Formula; Symmetry; System; Method; Remark; Result
glassy (Ga2O3)0.65(Ta2O5)0.35; -; -; ML-DFT-r2SCAN; a learned potential made the glass; formation energy per atom (ΔEf) -2.6 eV atom⁻¹
Zn2O2(SeO3); Aem2; Zn vacancy; ML-DFT-HSE06; further charges may be stable; (0/-1) CTL above the VBM 1.3 eV
monolayer MoSSe (S side down) on a NiTe2 electrode; -; -; ML-r2SCAN+rVV10 with HSE06 band edges; this method failed a lab check; electron Schottky barrier 0.4 eV
glassy (B2O3)0.588(Al2O3)0.167(GeO2)0.246; -; -; ML-DFT-r2SCAN; a learned potential made the glass; low-frequency dielectric constant 4.4
Cl6 Na2 Os1; P21/c; -; ML-DFT-HSE06; -; estimated band-gap energy 1.7 eV
LaB6–α-Ga2O3(11-20) interface; -; -; ML-r2SCAN with HSE06 band edges; this method failed a lab check; electron Schottky barrier 0.2 eV
YCo2–InAlP2(001) interface; -; -; ML-r2SCAN with HSE06 band edges; this method failed a lab check; electron Schottky barrier 0.7 eV
amorphous La45Al28Si27 oxide; -; -; ML-r2SCAN+rVV10; a learned potential made the glass; volumetric mass density 4.6 g/cm3
SrPdF4; I4/mcm; -; ML-DFT-r2SCAN; without LO-TO splitting; maximum zone-center phonon frequency (no LO-TO splitting) 510 cm^-1
Ga4 O8 Ti1; C2/m; Cl dopant on an O site; ML-r2SCAN with HSE06 band edges; further charges may be stable; (+1/0) CTL above the VBM 3.5 eV
Ag2 Cu1 O13 S3 Si1; P3; -; ML-G0W0 with spin-orbit coupling; -; estimated band-gap energy 3.3 eV
Li2FeScS4; Pc; -; ML-r2SCAN and PBEsol+U; -; εs 12